Estimates for ideal, clean interfaces

Compound & Method & Remark & Work of separation [J/m²] \\
\hline
SrRuO3(010)/TiAl3(001) interface & ML-predicted r2SCAN+rVV10 & - & 4.8 \\
NaYS2(10-14)/GaP(110) interface & ML-predicted r2SCAN+rVV10 & - & 0.6 \\
NdZn(111)/NaErS2(0001) interface & ML-predicted r2SCAN+rVV10 & this method failed a lab check: work of separation & 1.3 \\
Cu2SnTe3(010)/Ta5Si3(110) interface & ML-predicted r2SCAN+rVV10 & - & 2.6 \\